Estimates from a network trained on simulations (not simulated directly).

We ran ML-r2SCAN meta-GGA on Ba4RuSi (C2/c) and found that its magnetic moment per atom is 0.041 Bohr magnetons per atom.